# Output of a DFT surrogate for materials that may not exist (not simulated directly)

Calculations on a (010)-oriented monoclinic O5Sc2Zr surface (Cc, no. 9) (from the bulk band edges) with ML-hybrid DFT (HSE06) yield an IP of 7.24 eV.
With ML-r2SCAN+rVV10, we obtain for the ZnF2(100)/Mg(0001) interface (remark: this method failed a lab check) a work of separation of 1.50 J m-2.
Calculations on cubic Au4Br16PRb3Tm2 (Pn-3, no. 201) with ML-r2SCAN+rVV10 yield a B_0 of 19.7 GPa.
With ML-r2SCAN+rVV10, we obtain for monolayer MoSe2 on Tl(10-10) an unrelaxed work of adhesion of 0.43 J m-2.
With ML-r2SCAN+rVV10, we obtain for tantalum hafnium lanthanum oxide glass (Ta0.84Hf0.11La0.05O2.395) (remark: a learned potential made the glass) a density ρ of 7.67 g cm⁻³.
With an ML model of a learned potential, we obtain for S-As-Te-Si glass (28 at.% As, 15 at.% Te and 13 at.% Si, balance S) a density ρ of 3.17 g cm⁻³.
With ML-r2SCAN with HSE06 band edges, we obtain for HfW2 in contact with H-terminated diamond(111) (remark: this method failed a lab check) an n-SBH of 4.41 eV.
Calculations on Se-Te-Ge-Sb glass (34 at.% Te, 13 at.% Ge and 8 at.% Sb, balance Se) with ML-hybrid DFT (HSE06) (remark: a learned potential made the glass) yield a predicted band gap E_g excluding band-tail states of 1.67 eV.
Calculations on amorphous Zr37Ti32Hf31 oxide with ML-r2SCAN+rVV10 (remark: a learned potential made the glass) yield a density ρ of 6.30 g cm⁻³.
Calculations on a (110)-oriented cubic CoMn5S8 surface (F-43m, no. 216) with ML-DFT (r2SCAN) yield a surface energy per unit area of 0.64 J m-2.
Calculations on a (310)-oriented cubic copper tantalum sulfide surface (P-43m, no. 215) with an ML model of the study of adsorption in HSE06+D4 (starting from r2SCAN+rVV10's structures) yield a S adsorption energy (HSE06+D4) of 0.20 eV.
Calculations on YTiO3 (P-1) with ML-r2SCAN+U and HSE06 yield a low-frequency dielectric constant of 16.9.
With ML-r2SCAN+rVV10 with HSE06 band edges, we obtain for Os(0001) on ZrO2(111) (baddeleyite structure) an n-SBH of 1.75 eV.
Calculations on C6H6N4O3Pb (P21/c) with ML-r2SCAN+rVV10 yield a formation energy from the elements of -0.31 eV/atom.
Calculations on KTaO3/NaTaO3 on LaScO3(001) with an ML model of a dielectric-dependent hybrid with spin–orbit coupling (remark: this method failed a lab check) yield an electron barrier from KTaO3 into NaTaO3 of 0.27 eV.
Calculations on tetragonal Ag3Cs4CuLa8S16 (I-4m2, no. 119) with ML-hybrid DFT (HSE06) yield a predicted bandgap energy of 2.27 eV.